Throughout this document, values are a machine-learned model's estimates of what the named functional would produce, not calculations or measurements. Some random noise has been added.

This section concerns the Pd-on-Si substitution directly beside an extra vanadium atom between lattice sites in SiGe, ordered as zinc blende (the real alloy is random), whose pairing energy (isolated neutral defects minus neutral pair, positive if bound) in ML-HSE06 is about 1.29 eV.
For the bulk-to-interface transfer energy (dopant energy at the best interface site minus that in the semiconductor) for a single Mo interstitial at the Si(001) face beneath a layer of HfGe (remark: an idealized interface), the ML-r2SCAN value is about -4.10 eV.
Density functional theory with ML-r2SCAN puts the segregation energy for Ge on a host lattice site at the Hf3Si2/Si(001) interface (remark: an idealized interface) at -0.4 eV.
ML-HSE06 | the Re-on-Zn substitution directly beside Au on the Zn sublattice in zinc-blende ZnTe | association energy (energy released on pairing, with all species neutral) | about 2.39 eV
[ML-HSE06] The complex binding energy (sum of the two neutral formation energies minus that of the neutral pair) for Al at an interstitial site and the Re-on-N substitution side by side in orthorhombic Si2N2O is 4.2 eV.
The ML-r2SCAN solute segregation energy (energy with the dopant at its preferred interface site less that with it in the semiconductor) for an interstitial H atom at the interface of Si(001) with an overlayer of BaSi6 (relaxed from COD 8103027) (remark: an idealized interface) is about -1.2 eV.
For C substituting for Ge at the Ge(111) face beneath a layer of Yb (remark: an idealized interface), ML-r2SCAN gives the interface segregation energy (lowest-energy interface site minus semiconductor bulk site) as -1.4 eV.
The ML-HSE06 number for the binding energy (energy released when two neutral defects form a neutral pair) of bulk 2H-MoS2 in which the S vacancy has captured the B_i defect is 3.3 eV.
